Estimates for ideal, clean interfaces

Compound & Theory & Remark & Interfacial work of separation [J/m^2] \\
\hline
I4/mmm VNi3(001) on Pmc21 AlInN2(110) [wurtzite (10-10)] & surrogate r²SCAN+rVV10 & this method failed a lab check: work of separation & 2.87 \\